Predictions of a model fitted to DFT for possibly hypothetical materials (not first-principles results):

When orthorhombic BeMgSe2 (Pmn21, no. 31) (T = 300 K) is calculated with ML-r2SCAN+rVV10, the heat-capacity-weighted anharmonic linewidth (% of frequency) is 0.63.

We ran ML-r²SCAN on orthorhombic C6Ge2Sc3Ti9Zn3 (Fmmm, no. 69) and found that its Young's modulus (Y) is 228 GPa.

We ran ML-HSE06 on NaMnBr3 (R-3) and found that its electronic polarizability is 13.9 Å³ per formula unit.

When monoclinic LaPt5Sb2 (Pm, no. 6) is calculated with ML-r²SCAN, the total DOS at the Fermi energy is 0.462 per eV per atom.

We ran ML-r²SCAN on rhombohedral O12P3RbSi2 (R-3c, no. 167) and found that its elastic anisotropy (universal index) is 0.35.

We ran ML-r²SCAN on rhombohedral Ir5La2Pd2 (R-3m, no. 166) and found that its C_abs/V of a small sphere in water (700–1350 nm) is 3.17 μm²/μm³.

We ran ML-r2SCAN+rVV10 on Hf0.68B0.32O1.27N0.38 glass (remark: a learned potential made the glass) and found that its mean cationic coordination number ⟨CN⟩ is 5.32.

We ran ML-r²SCAN on tetragonal GaNiZr4 (I422, no. 97) and found that its min. plasma freq. is 2.48 eV.

When Ag6NiBr12 (R-3) is calculated with ML-r2SCAN+U+rVV10, the saturation magnetic polarisation Js is 0.042 T.

We ran ML-r2SCAN+rVV10 on the Li2O (111) (Fm-3m)/InAs (110) (F-43m) interface and found that its interfacial dipole shift is -1.35 eV.

We ran ML-r2SCAN+rVV10 on monoclinic CdSe5Sn3Te2 (Cm, no. 8) (T = 300 K) and found that its percentage of κ_lat carried by phonon coherences is 7.3.

When RaV2O6 (C2221) is calculated with ML-r²SCAN, the largest longitudinal piezoelectric modulus d is 1.4 pC/N.

We ran ML-r²SCAN on orthorhombic NbSi6Ta2 (C222, no. 21) and found that its imaginary dielectric function ε2 (interband only) at 0.75 eV is 18.8.

We ran ML-r²SCAN on rhombohedral B6MgO12Sr2 (R-3, no. 148) and found that its m*_DOS,h is 9.2 m₀.

When Y6RhAg2Pd (C2/m) is calculated with ML-r²SCAN, the total DOS at the Fermi energy is 0.80 per eV per atom.

When monoclinic Ba2O8ScSr6 (P2/m, no. 10) is calculated with ML-r²SCAN, the C_abs/V of a small sphere in water (400–700 nm) is 5.72 μm²/μm³.

We ran ML-r2SCAN+U on Zr2RuO2 (C2/m) and found that its FM stabilisation energy against the most favourable competing order is -4 meV per magnetic atom.

We ran ML-HSE06 on orthorhombic O4SrTiZn (Imma, no. 74) and found that its optical index n is 2.06.

We ran ML-r2SCAN+rVV10 on the (001) surface of C4H4BrKN2O3 (Pnma) and found that its offset of occupied surface levels above the VB edge is 0.178 eV.

When Se71Si19As10 glass is calculated with ML-r2SCAN+rVV10 (remark: a learned potential made the glass), the average bond length d_avg is 2.331 Å.

We ran ML-r²SCAN on tetragonal AgBaGa6Mg3Rh10 (I4/mmm, no. 139) and found that its Q_LSP (−ε′/ε″) at 633 nm is 0.08.

When monoclinic AlBH9N3 (P21/c, no. 14) is calculated with ML-r2SCAN+rVV10, the estimated derivative of the smallest direct gap with respect to ln V is -1.70 eV.

We ran ML-r²SCAN on the (210) surface of CuSbS (P213) and found that its estimated surface bandgap Eg is 0.41 eV.

We ran ML-r²SCAN on the (80-1) face of monoclinic BiGa2Pd8 (C2/m, no. 12) and found that its azimuthally averaged tensile surface stress is 2.07 N/m.